Neural-network predictions for possibly hypothetical materials (not simulated directly)

InSc₂N₃ in #139 / ML-DFT-r2SCAN / hole effective mass: 0.53 m_0